Estimates from a network trained on simulations for known or invented materials.

[ML-r²SCAN+U shifted to the HSE06 gap] VSi2O6 in C2/c: refractive index in the long-wavelength limit = 1.85
[ML-r²SCAN+rVV10 shifted to the HSE06 gap] LiAl4Sb4I in Pmn21: refractive index in the long-wavelength limit = 2.88
[ML-r²SCAN shifted to the HSE06 gap] NaSbO3 in I41: refractive index in the long-wavelength limit = 1.76
[ML-r²SCAN+U shifted to the HSE06 gap] Fe7Si2O12 in C2/c: refractive index in the long-wavelength limit = 2.16